Machine-learning estimates for real and hypothetical materials

We ran ML-r2SCAN with HSE06 band edges on Ni vacancy in Ni2Zr7O16 [R-3] (in the growth that favours it most) (remark: further charges may be stable) and found that its E_form (EF at midgap) is 0.84 eV.
We ran ML-r2SCAN+rVV10 on a-Si17B17Te66 (remark: a learned potential made the glass) and found that its formation energy is 0.03 eV per atom.
We ran ML-r2SCAN+rVV10 on CuZn(110) on SiC(10−10) (4H structure) (remark: this method failed a lab check) and found that its work of interfacial separation per unit area is 2.66 J m⁻².
When Y in Ag at 900 K is calculated with ML-DFT-r2SCAN, the grain boundary segregation free energy is -0.36 eV.
We ran ML-r2SCAN+rVV10 on bilayer MoZnTeO6 (remark: this method failed a lab check) and found that its separation work is 0.539 J m⁻².
When thallium(I) arsenate (Tl3AsO4) [P63, #173] is calculated with ML-DFT-r2SCAN, the estimated Eg is 2.99 eV.
When I4/mmm Sr2TiO4(001) on P-3m1 PtS2(0001) is calculated with ML-r2SCAN+rVV10 (remark: this method failed a lab check), the interface separation energy is 0.47 J m⁻².
We ran ML-r2SCAN+rVV10 on amorphous 83Bi2O3–17La2O3 (mol%) (remark: a learned potential made the glass) and found that its formation energy is -1.68 eV per atom.
When monolayer SnS2 on IrO2(110) is calculated with ML-r2SCAN+rVV10 with HSE06 band edges (remark: this method failed a lab check), the Ec − EF at the interface is 0.91 eV.
We ran ML-DFT-r2SCAN on a PdSi/In2AsP(110) Schottky junction and found that its interfacial energy per unit area (γ_int) is 0.63 J m⁻².
We ran ML-DD-r2SCANH with spin-orbit coupling on ScIn(BO3)2 [R-3, #148] and found that its estimated Eg is 7.47 eV.
We ran ML-DFT-r2SCAN on Cu in dilute solid solution in manganese (Mn) [I-43m, #217] and found that its enthalpy of dissolution of the solute from its elemental form is -0.11 eV.
When Nb on W's site in Ba2SrWO6 [C2/m] is calculated with ML-r2SCAN with HSE06 band edges (remark: further charges may be stable), the (+/0) charge transition level above the VBM is 1.03 eV.
When the InxGa1−xAs (x = 0.6875)–AlSb heterointerface on In0.875Al0.125As(001) is calculated with ML-HSE06 with spin–orbit coupling (remark: this method failed a lab check), the valence band offset (In0.6875Ga0.3125As relative to AlSb) is -0.23 eV.
When Sb in dilute solid solution in body-centered cubic niobium is calculated with ML-DFT-r2SCAN, the enthalpy of dissolution of the solute from its elemental form is -1.06 eV.
We ran ML-DFT-r2SCAN on Y3ZrCSb2 [Immm] and found that its ΔEf is -0.97 eV per atom.
We ran ML-DFT-r2SCAN on Dy2YNb3O12 [Pmc21, #26] and found that its ΔEf is -3.43 eV per atom.
When Ba5Pd4Ru6F60 [Pc, #7] is calculated with ML-DFT-HSE06, the high-frequency dielectric constant ε∞ is 2.74.
When the (110) surface of ScWMo [Imma, #74] is calculated with ML-DFT-r2SCAN, the vacuum work function is 3.66 eV.
We ran ML-r2SCAN with HSE06 band edges on Zn substituting for Sc in calcium scandate (CaSc2O4) [Cmcm, #63] (in the growth environment that most promotes this defect) (remark: further charges may be stable) and found that its E_form (EF at midgap) is 0.37 eV.
We ran ML-r2SCAN+rVV10 with HSE06 band edges on C2/m Lu2Si2O7(010) on P-3m1 HfSe2(0001) and found that its valence band offset (Lu2Si2O7 relative to HfSe2) is -0.73 eV.
When a neutral vacant Hg site in HgCdS2 [P-4m2, #115] (mercury-rich environment) is calculated with ML-r2SCAN+rVV10, the energy of formation is 2.55 eV.
When GaAs0.25Sb0.75/GaAs on GaAs(001) is calculated with ML-HSE06 with spin–orbit coupling (remark: this method failed a lab check), the valence band offset (GaAs0.25Sb0.75 relative to GaAs) is 0.93 eV.
When the (310) surface of PrPd8Ir4 [I4/mmm] is calculated with ML-DFT-r2SCAN, the surface formation energy is 1.78 J m⁻².